Learned estimates of DFT results for known or invented materials (not simulated directly).

## Si$_2$N$_2$O (010)–Cd (0001) interface
ML-r2SCAN+rVV10 results
remark: this method failed a lab check
work of separation W$_{sep}$: 1.02 J/m2

## LaAlO$_3$ (10$\bar{1}$0)–Ce (111) interface
ML-r2SCAN+rVV10 results
remark: this method failed a lab check
work of separation W$_{sep}$: 1.59 J/m2